crystal  functional  remark  ρ [g/cm3]
amorphous Al52Na19Te29  ML-r²SCAN+rVV10  a learned potential made the glass  3.7
non-crystalline (TiO2)0.431(Al2O3)0.198(HfO2)0.371  ML-r²SCAN+rVV10  a learned potential made the glass  5.7
non-crystalline (Nb2O5)0.492(HfO2)0.462(Al2O3)0.046  ML-r²SCAN+rVV10  a learned potential made the glass  5.5
a-Ca71W20Si9 (at.%)  ML-r²SCAN  a learned potential made the glass  3.1